Estimates, from a fitted model

Ce0.6Pr0.4HSe (P63/mmc) sample notes — ML-estimated E_g should be 1.4 electronvolts.
Cd12Ge17(Sm4O29)2 sample notes — ML-estimated E_g should be 4.5 electronvolts.
Sr<sub>0.3</sub>Ca<sub>2.7</sub>N<sub>2</sub> sample notes — ML-estimated E_g should be 1.9 electronvolts.
NaSnPS4 sample notes — ML-estimated E_g should be 2.6 electronvolts.